Source of all values: a machine-learned model estimating the named method's output, not calculations or measurements. Some random noise has been added.

System: one vanadium atom in an interstitial position at the buried interface of NbO (relaxed from COD 1010410)-covered Si(111) (remark: an idealized interface); functional: ML-estimated r2SCAN; segregation energy (negative when the best interface site is more stable than a site inside the semiconductor): -1.41 eV.
In ML-estimated HSE06, the association energy for neutral pair from neutral constituents (> 0 is attractive) associated with Fe on Ga's site next to Sb on Ga's site in zinc-blende GaP (F-43m) is 1.04 eV.
The value we adopt for the ML-estimated HSE06 binding energy of the complex (neutral pair from neutral constituents, energy released on pairing) of a defect pair of a substitutional Mo impurity at the Sc site and a substitutional Zr impurity at the Sc site (Mo(Sc)–Zr(Sc)) in cubic scandium oxide is -0.16 eV.
Our ML-estimated r²SCAN+rVV10 estimate of the relaxed separation energy per unit area for the Ba(110)/Y-ended aluminium diboride-type YB2(11-21) stack with 6.7 atoms of Si per square nanometre between the layers (remark: this method has passed no lab check, and failed one on pairs that react) is 1.66 J m⁻².
As for Au on Ge's site next to interstitial Fe in diamond-cubic Ge (Fd-3m), the pairing energy for neutral pair from neutral constituents (positive means attraction) with ML-estimated HSE06 comes out at 1.2 eV.
